GaInCuAgTe4 [I-4, tetragonal] by ML-r2SCAN+rVV10 → mean lattice thermal conductivity with one isotope of each element at 300 K by the Boltzmann equation in r2SCAN 3.5 W/(m K)
FeErB(112) [P4/nmm, tetragonal] by ML-r2SCAN+rVV10 → surface energy 1.90 J/m²
Mo3B2(100) [P4/mbm]/Pb(100) [I41/amd] interface by ML-r2SCAN+rVV10 (remark: this method failed a lab check) → work of separation 2.65 J/m²
ScNbPb [Pnma] by ML-r²SCAN → plasma frequency 2.40 eV
Zr3O2(10-13) [P63/mmc, hexagonal] by ML-r²SCAN → surface energy 1.84 J/m²
Co4Te3O12 [P-1, triclinic] by ML-r2SCAN+U → shear modulus 37.7 GPa
Al4ZrC4 [P-3m1, trigonal] by ML-r²SCAN → plasma frequency 1.59 eV
GaAu3O4 [P-1, triclinic] by ML-HSE06 → estimated band gap 0.47 eV